Surrogate-model predictions

## RbTmS$_{2}$(10$\bar{1}$4) [R$\bar{3}$m] with a Li$_{2}$S(110) [Fm$\bar{3}$m] overlayer
estimated r2SCAN+rVV10 results
W$_{sep}$: 0.63 J m-2

## Co$_{2}$MnAl(100) [Fm$\bar{3}$m] with a LaRh(010) [Cmcm] overlayer
estimated r2SCAN+rVV10 results
W$_{sep}$: 3.02 J m-2

## Co$_{3}$O$_{4}$(100) [Fd$\bar{3}$m] with a SrNb$_{4}$O$_{6}$(001) [P4/mmm] overlayer
estimated r2SCAN+rVV10 results
remark: this method failed a lab check: work of separation
W$_{sep}$: 3.55 J m-2

## BaNiF$_{6}$(10$\bar{1}$0) [R$\bar{3}$m] with a NbP(103) [I4$_{1}$md] overlayer
estimated r2SCAN+rVV10 results
remark: this method failed a lab check: work of separation
W$_{sep}$: 1.51 J m-2